Surrogate-model predictions

Compound  Functional  Remark  Result
CoSi₂(111)/Nb₅Se₄(110) interface  ML-r²SCAN+rVV10  -  separation work 1.45 J m-2
Pd₃S(110)/IrO₂(110) interface  ML-r²SCAN+rVV10  -  separation work 2.22 J m-2
CoAl₂O₄(100)/AgCuS(010) interface  ML-r²SCAN+rVV10  -  separation work 1.48 J m-2
WN(0001)/YI₃(0001) interface  ML-r²SCAN+rVV10  this method failed a lab check: work of separation  separation work 0.54 J m-2
Fm-3m La(111) on Fd-3m LaMg2(100)  ML-r²SCAN+rVV10  -  separation work 1.73 J m-2
ThTe(100)/SnO₂(100) interface  ML-r²SCAN+rVV10  this method failed a lab check: work of separation  separation work 5.71 J m-2
ZrIr₃(111)/MnF₂(101) interface  ML-r²SCAN+rVV10  this method failed a lab check: work of separation  separation work 1.56 J m-2
hexagonal NbN(101̄0)/CoSi₂(111) interface  ML-r²SCAN+rVV10  -  separation work 1.94 J m-2
Bi₂Te₂Se(0001)/cubic ZnS(110) interface  ML-r²SCAN+rVV10  -  separation work 0.26 J m-2
YSb(100)/Te(101̄0) interface  ML-r²SCAN+rVV10  this method failed a lab check: work of separation  separation work 0.57 J m-2
Ho(101̄1)/BeSiN₂(010) interface  ML-r²SCAN+rVV10  this method failed a lab check: work of separation  separation work 2.72 J m-2
Pm-3m FeRh(100) on Cmc21 MoP2(010)  ML-r²SCAN+rVV10  -  separation work 3.4 J m-2
HfIr₃(100)/Pd(111) interface  ML-r²SCAN+rVV10  -  separation work 5.15 J m-2
Sr(111) on NiGe(011) (MnP structure)  ML-r²SCAN+rVV10  this method has passed no lab check, and failed one on pairs that react  ideal work of separation (W_sep) 2.04 J m-2
Cmcm ZrSi(010) on P-3m1 Sm2O2S(01-11)  ML-r²SCAN+rVV10  this method failed a lab check: work of separation  separation work 1.05 J m-2
Im-3m Nb(110) on I4/mmm Rb2CaH4(001)  ML-r²SCAN+rVV10  this method failed a lab check: work of separation  separation work 0.45 J m-2
CuAu₃(100)/YbIn(100) interface  ML-r²SCAN+rVV10  -  separation work 2.89 J m-2
Mg(101̄0)/CoSn₂(110) interface  ML-r²SCAN+rVV10  -  separation work 1.67 J m-2
ZrRu(110)/AlF₃(011̄2) interface  ML-r²SCAN+rVV10  this method failed a lab check: work of separation  separation work 1.04 J m-2
Pt(111) on CaSnO3(001) (orthorhombic perovskite structure)  ML-r²SCAN+rVV10  this method failed a lab check: a work of adhesion's change between two substrates  ideal work of separation (W_sep) 1.64 J m-2
MgBr₂(0001)/Cs₂PbCl₆(111) interface  ML-r²SCAN+rVV10  -  separation work 0.2 J m-2
Ir(111)/MgSiAs₂(110) interface  ML-r²SCAN+rVV10  this method failed a lab check: work of separation  separation work 2.87 J m-2
CaPtO₃(010)/Ba₂PbO₄(001) interface  ML-r²SCAN+rVV10  -  separation work 1.91 J m-2
Rh₂S₃(100)/CdSnAs₂(100) interface  ML-r²SCAN+rVV10  -  separation work 0.89 J m-2
I4/mmm TiAl3(112) on Fd-3m Ca2Ta2O7(100)  ML-r²SCAN+rVV10  this method failed a lab check: work of separation  separation work 1.12 J m-2
AuSn(101̄0)/LaCd(100) interface  ML-r²SCAN+rVV10  -  separation work 2.4 J m-2
In(101)/ScPO₄(100) interface  ML-r²SCAN+rVV10  this method failed a lab check: work of separation  separation work 0.43 J m-2
Nb₄O₅(100)/PbS(110) interface  ML-r²SCAN+rVV10  this method failed a lab check: work of separation  separation work 1.89 J m-2
NiSb(101̄1)/Nb₂C(100) interface  ML-r²SCAN+rVV10  -  separation work 3.67 J m-2
Pm-3m YbIn(100) on P63/mmc NiSb(10-10)  ML-r²SCAN+rVV10  -  separation work 2 J m-2
Ca(111)/TaP(101) interface  ML-r²SCAN+rVV10  -  separation work 2.89 J m-2
Cu(100)/MgTe₂(100) interface  ML-r²SCAN+rVV10  this method failed a lab check: work of separation  separation work 1.19 J m-2